| Compound | Symmetry | System | Method | Remark | Result |
|---|---|---|---|---|---|
| melt-quenched amorphous Ge0.24As0.09Se0.67 | - | - | ML-r2SCAN+rVV10 | a learned potential made the glass | formation energy -0.15 eV/atom |
| La4Hf3O12 | P-1 | vacancy-mediated oxygen self-diffusion, ion charge: -2, path: the easiest | ML-HSE06 on a learned potential's paths | - | migration barrier 0.70 eV |
| melt-quenched amorphous Zn0.48Zr0.47Sn0.05O1.52 | - | - | ML-r2SCAN+rVV10 | a learned potential made the glass | density 5.62 g/cm³ |
| Al2In2Sb3As | P2 | interstitial Sb | ML-r2SCAN+rVV10 with HSE06 band edges | further charges may be stable | transition level above valence band (+1/0) 0.47 eV |
| rhombohedral Bi2Se3(0001) on top of monoclinic Zn3Mo2O9(10-2) | - | - | ML-r2SCAN+rVV10 with HSE06 band edges | - | valence offset (film less substrate) 1.25 eV |
| BL Pb3Nb4 | - | - | ML-r2SCAN+rVV10 | this method failed a lab check | work of separation 0.435 J/m² |
| Ti2Cd4N | P-3m1 | neutral nitrogen vacancy (V_N), in the nitrogen-rich limit | ML-r²SCAN | - | defect formation energy 4.14 eV |
| Co(0001) on TaN-ended Ta2N(11−21) (ε-Fe2N structure) | - | - | ML-r2SCAN+rVV10 | this method failed a lab check | work of separation 4.24 J/m² |